Surrogate-model predictions

{"compound": "tetragonal NbPd3(001)/hexagonal Ta2GaC(0001)", "method": "estimated r²SCAN+rVV10", "work of separation (WoS) [J/m^2]": 5.5}
{"compound": "Fd-3m YIr2(100) on P63/mmc Ti2InN(0001)", "method": "estimated r²SCAN+rVV10", "work of separation (WoS) [J/m^2]": 4.7}
{"compound": "rhombohedral Mo3Te4(10-11)/rhombohedral GaF3(01-12)", "method": "estimated r²SCAN+rVV10", "remark": "this method failed a lab check: work of separation", "work of separation (WoS) [J/m^2]": 0.5}
{"compound": "Pd(001) on a rock salt-structured LiF(110) substrate", "method": "estimated r²SCAN+rVV10", "remark": "this method failed a lab check: a work of adhesion's change between two substrates", "interfacial cleavage energy [J/m^2]": 0.6}
{"compound": "hexagonal Nd(0001)/tetragonal Zr2Ni(101)", "method": "estimated r²SCAN+rVV10", "work of separation (WoS) [J/m^2]": 2.7}
{"compound": "Ir(111) on a TiSi-ended Mn5Si3-structured Ti5Si3(0001) substrate", "method": "estimated r²SCAN+rVV10", "remark": "this method has passed no lab check, and failed one on pairs that react", "interfacial cleavage energy [J/m^2]": 5.2}
{"compound": "orthorhombic BaCl2(001)/cubic BeTe(111)B", "method": "estimated r²SCAN+rVV10", "work of separation (WoS) [J/m^2]": 0.6}
{"compound": "cubic Au(110)/hexagonal Re(10-10)", "method": "estimated r²SCAN+rVV10", "work of separation (WoS) [J/m^2]": 3.2}
{"compound": "Fd-3m TiW(110) [bcc (110)] on Imma BaAg2(011)", "method": "estimated r²SCAN+rVV10", "work of separation (WoS) [J/m^2]": 1.9}
{"compound": "cubic ErSb(100)/cubic NbN(100)", "method": "estimated r²SCAN+rVV10", "work of separation (WoS) [J/m^2]": 1.6}
{"compound": "P63/mcm Zr5Ge3(0001) on Fm-3m Pt(100)", "method": "estimated r²SCAN+rVV10", "work of separation (WoS) [J/m^2]": 5.8}
{"compound": "hexagonal Pd2Si(10-10)/tetragonal CoSn2(100)", "method": "estimated r²SCAN+rVV10", "work of separation (WoS) [J/m^2]": 2.3}
{"compound": "P4/mmm PdHg(101) on I4/mmm TiAl3(101)", "method": "estimated r²SCAN+rVV10", "work of separation (WoS) [J/m^2]": 2.8}
{"compound": "cubic SrMg(111)/orthorhombic Ge2ON2(100)", "method": "estimated r²SCAN+rVV10", "remark": "this method failed a lab check: work of separation", "work of separation (WoS) [J/m^2]": 3.7}
{"compound": "Pm-3n Mo3Ge(100) on Pm-3m HoHg(100)", "method": "estimated r²SCAN+rVV10", "work of separation (WoS) [J/m^2]": 3.4}
{"compound": "Ag(001) on a fluorite-structured CeO2(110) substrate", "method": "estimated r²SCAN+rVV10", "remark": "this method failed a lab check: a work of adhesion's change between two substrates", "interfacial cleavage energy [J/m^2]": 0.9}
{"compound": "P21/c As2Se3(010) on R3m CsGeI3(11-20)", "method": "estimated r²SCAN+rVV10", "work of separation (WoS) [J/m^2]": 0.2}
{"compound": "cubic YbPd(110)/tetragonal MnGa(001)", "method": "estimated r²SCAN+rVV10", "work of separation (WoS) [J/m^2]": 2.6}
{"compound": "TaN(11-20) [P-6m2]/orthorhombic Ag2SO4(001)", "method": "estimated r²SCAN+rVV10", "remark": "this method failed a lab check: work of separation", "work of separation (WoS) [J/m^2]": 2.3}
{"compound": "Fm-3m Au(100) on I41md NbAs(101)", "method": "estimated r²SCAN+rVV10", "work of separation (WoS) [J/m^2]": 2.5}
{"compound": "cubic TbZn(100)/tetragonal HfO2(100)", "method": "estimated r²SCAN+rVV10", "remark": "this method failed a lab check: work of separation", "work of separation (WoS) [J/m^2]": 2.2}
{"compound": "tetragonal Ba2PbO4(110)/cubic C(110)", "method": "estimated r²SCAN+rVV10", "work of separation (WoS) [J/m^2]": 1.8}
{"compound": "cubic RbAu(100)/cubic Li2Se(110)", "method": "estimated r²SCAN+rVV10", "work of separation (WoS) [J/m^2]": 0.6}
{"compound": "tetragonal Mo2B(001)/tetragonal BaTiO3(100)", "method": "estimated r²SCAN+rVV10", "remark": "this method failed a lab check: work of separation", "work of separation (WoS) [J/m^2]": 3.5}